{"compound": "glassy Hf-Zr-Al-Ca-O-N (cation ratio Hf:Zr:Al:Ca = 41:28:20:11, N/(N+O) = 0.09)", "method": "ML-r2SCAN with HSE06's shift", "remark": "a learned potential made the glass; this method failed a lab check", "predicted band gap energy by the Tauc method [eV]": 4.35}
{"compound": "GaO2PS2", "space_group": "C2, #5", "system": "cobalt at the gallium position (Co_Ga), at the defect's most favorable μ limit", "method": "ML-r2SCAN with HSE06 band edges", "remark": "further charges may be stable", "defect formation energy with EF halfway between the VBM and CBM [eV]": 0.76}
{"compound": "glassy Ge–As–Sb–Se (38 at.% Ge, 27 at.% As, 9 at.% Sb and 26 at.% Se)", "method": "ML-r2SCAN with HSE06's shift", "remark": "a learned potential made the glass; this method failed a lab check", "predicted band gap energy by the Tauc method [eV]": 0.56}
{"compound": "Mg (0001)/ML α-In2Se3 (tetrahedral In down) junction", "method": "ML-r2SCAN+rVV10 with HSE06 band edges", "remark": "this method failed a lab check", "n-SBH [eV]": 0.07}
{"compound": "Cu2S12V7", "space_group": "P-1, #2", "method": "ML-r2SCAN", "formation energy per atom [eV per atom]": -1.06}
{"compound": "FeNb2Se10Ti", "space_group": "Pm, #6", "method": "ML-r2SCAN+rVV10", "free-carrier plasma frequency [eV]": 1.60}
{"compound": "Ba3FeN3(10-11) slab", "space_group": "P6_3/m, #176", "method": "ML-r2SCAN", "specific surface energy [J/m^2]": 0.58}
{"compound": "SiGe2", "space_group": "R3m", "system": "Sb on Ge's site", "method": "ML-HSE06", "remark": "further charges may be stable", "acceptor ionization energy (0/-1) [eV]": 1.01}
{"compound": "AlB6BiO18Sr6", "space_group": "R-3, #148", "method": "ML-r2SCAN", "effective mass of electrons [m0]": 4.0}
{"compound": "Li6O7Si2", "space_group": "P-42_1m, #113", "method": "ML-r2SCAN", "static k value": 6.9}
{"compound": "glassy HfTiScOx (Hf:Ti:Sc = 67:22:11)", "method": "ML-r2SCAN+rVV10", "remark": "a learned potential made the glass", "E_form [eV per atom]": -3.66}
{"compound": "Ta3O4", "space_group": "P63/m", "system": "neutral Ta vacancy, Ta-rich", "method": "ML-r2SCAN", "E_form [eV]": 1.62}
{"compound": "Ta2Se/ML SnSe junction", "method": "ML-r2SCAN+rVV10 with HSE06 band edges", "remark": "this method failed a lab check", "n-SBH [eV]": 0.63}
{"compound": "LaCa3", "space_group": "R3m", "method": "ML-r2SCAN", "formation energy per atom [eV per atom]": 0.04}
{"compound": "β-Al0.75In0.5Ga0.75O3–β-Al1.25In0.25Ga0.5O3 heterointerface grown on β-Ga2O3(−201)", "method": "an ML model of a dielectric-dependent hybrid + spin-orbit coupling", "remark": "this method failed a lab check", "ΔEc (second layer relative to the first layer) [eV]": 0.56}
{"compound": "P213 PtAl(100) on C2/c SrSiO3(10-1)", "method": "ML-r2SCAN+rVV10 with HSE06 band edges", "remark": "this method failed a lab check", "n-SBH [eV]": 1.95}